# Estimates from a network trained on simulations for known or invented materials

| Crystal | Space group | System | Method | Remark | Result |
|---|---|---|---|---|---|
| V2Nb5 (114) surface | I4/mmm | - | ML-PBEsol | - | surface energy 2.5 J/m^2 |
| RbMgIn2Ir2O10 | R3 | - | ML-r2SCAN | - | electron band mass 4 mₑ |
| CsGeI3(11-20)/CuGaSe2(101) interface | - | - | ML-r2SCAN+rVV10 with HSE06 band edges | - | ΔE_v (CsGeI3 relative to CuGaSe2) 0.0 eV |
| Ag4Te2Se3S3 | Cc | - | ML-r2SCAN | - | ε_inf 10 |
| As3WO20P4 | P2 | - | ML-HSE06 | - | estimated energy band gap 1.7 eV |
| MoSBr (100) surface | F-43m | - | ML-r2SCAN | - | surface energy 0.3 J/m^2 |
| Cu | - | isolated Ni solute atom | ML-r2SCAN | - | solution energy E_sol (elemental solute reference) 0.1 eV |
| PrAgSb2 | P4/nmm | neutral Sb vacancy, Sb-rich | ML-r2SCAN | - | defect formation enthalpy ΔH_f 1.2 eV |
| non-crystalline Ge29S37Te13Se21 | - | - | ML-r2SCAN | a learned potential made the glass | static dielectric constant ε_0 8 |
| AlIn2P3 | P3m1 | N at the P position (N_{P}), in the growth that favours it most | ML-r2SCAN with HSE06 band edges | further charges may be stable | E_form (E_F at midgap) 1.6 eV |
| YScO3/AgNb0.25Sb0.75O3 heterojunction on a (001) AgSbO3 substrate | - | - | an ML model of a dielectric-dependent hybrid+SOC | this method failed a lab check | ΔE_c (AgNb0.25Sb0.75O3 relative to YScO3) -4.0 eV |
| Hg-doped Rh at 650 K | - | - | ML-r2SCAN | - | free energy of grain boundary segregation -0.7 eV |